Neural-network predictions for real and hypothetical materials (not calculations)

Calculations on La2In4Si6S21 (Cm) with ML-r2SCAN (remark: without LO-TO splitting) yield a highest zone-center phonon of 598 cm-1. Calculations on AlHgLiAs2 (P-4m2, #115) with ML-HSEsol (remark: without LO-TO splitting) yield a highest zone-center phonon of 393 cm-1. Calculations on C8H16Sn2N8Mg (C2/m) with ML-r²SCAN+rVV10 (remark: without LO-TO splitting) yield a highest zone-center phonon of 3473 cm-1. With ML-r2SCAN, we obtain for YSbO4 (P21/c, #14) (remark: without LO-TO splitting) a highest zone-center phonon of 775 cm-1. Calculations on Sr3FeO4 (P-43m) with ML-r²SCAN+U (remark: without LO-TO splitting) yield a highest zone-center phonon of 548 cm-1. With ML-r²SCAN+D4, we obtain for Nd2GeTe3SO16 (Fmm2, #42) (remark: without LO-TO splitting) a highest zone-center phonon of 1085 cm-1. Calculations on ZrTiAlSiPt4 (Cmcm) with ML-r2SCAN (remark: without LO-TO splitting) yield a highest zone-center phonon of 400 cm-1. Calculations on KGeAs (P63mc) with ML-r²SCAN+rVV10 (remark: without LO-TO splitting) yield a highest zone-center phonon of 264 cm-1. Calculations on InFeAg2O4 (P-3m1, #164) with ML-r2SCAN (remark: without LO-TO splitting) yield a highest zone-center phonon of 647 cm-1. Calculations on Li2RbPTe4 (I-42m, #121) with ML-r²SCANh (remark: without LO-TO splitting) yield a highest zone-center phonon of 378 cm-1. Calculations on Na2(HSiO3)F·H2O (P21/m, #11) with ML-r2SCAN (remark: without LO-TO splitting) yield a highest zone-center phonon of 3706 cm-1. With ML-HSEsol, we obtain for Ba3Ca12Zr2PdS19 (P312) (remark: without LO-TO splitting) a highest zone-center phonon of 343 cm-1.